| Formula | Space group | Case | Method | Formation energy [eV] |
|---|---|---|---|---|
| V2NiC | P63/mmc | v_{V}^×, V-rich | ML-r2SCAN | 3.35 |
| Y8CoSiSe4S3 | I-42m | V_{Si}^×, Si-rich | ML-r2SCAN+rVV10 | 2.91 |
| Li2InRhO4 | Cc | V_{O}^×, O-rich | ML-r2SCAN | 3.41 |
| La2MoO6 | P2/c | V_{Mo}^×, Mo-rich | ML-r2SCAN | 12.74 |
| LaGeSe | P4/nmm | V_{Se}^×, Se-rich | ML-r2SCAN | 3.14 |
| barium nitridoborate | Immm | V_{N}^×, N-rich | ML-r2SCAN | 3.25 |
| Sr4GeTi3O12 | I4mm | V_{Ge}^×, Ge-rich | ML-r2SCAN | 8.89 |
| Ce6CN2 | P-31m | V_{C}^×, C-rich | ML-r2SCAN | 1.25 |
| BiSc16In15O48 | R3 | V_{O}^×, O-rich | ML-r2SCAN | 4.50 |
| CaNi5O6 | C2/m | neutral Ca vacancy, Ca-rich | ML-r2SCAN | 6.51 |
| CaZn3Ge2 | P6/mmm | V_{Ge}^×, Ge-rich | ML-r2SCAN | 0.47 |
| Ti4Rh4SnAs3 | P-43m | neutral As vacancy, As-rich | ML-r2SCAN | 3.88 |
| K4MnBr6 | R-3c | V_{Br}^×, Br-rich | ML-r2SCAN+rVV10 | 3.89 |
| Ba2SnO2S2 | I4/mmm | neutral O vacancy, O-rich | ML-r2SCAN | 3.67 |
| SrCu3Ru4S12 | Im-3 | V_{S}^×, S-rich | ML-r2SCAN | 2.54 |
| ZrNbPt6 | P63/mmc | V_{Pt}^×, Pt-rich | ML-r2SCAN | 1.56 |